Compound, Space group, System, Theory, Remark, Result
Cu4FeTiO6, "C2/m, no. 12", -, ML-r2SCAN, -, mean linear thermal expansion at 300 K 6.3 ppm/K
amorphous Al93Zr7 oxide, -, -, ML-r2SCAN+rVV10, a learned potential made the glass, density 3.38 g/cm³
Nb8Sn2Ge, C2/m, "neutral Nb vacancy, Nb-rich", ML-r2SCAN, -, formation energy 1.35 eV
Pb3CdRu4O14, "R-3m, no. 166", -, ML-r2SCAN, -, estimated band gap 0.00 eV
hexagonal CrSb (0001) grown on orthorhombic SrCaSi (100), -, -, ML-r2SCAN+rVV10, this method failed a lab check, work of separation 1.68 J/m²
Pt (platinum), "P63/mmc, no. 194", dilute Si solute, ML-r2SCAN, -, heat of solution from its element -1.54 eV
ZrN contact on Ge (100), -, -, ML-r2SCAN with HSE06 band edges, this method failed a lab check, electron barrier 0.67 eV
KNbO3 (potassium niobate), "Cc, no. 9", -, ML-r2SCAN, -, static dielectric constant 48.0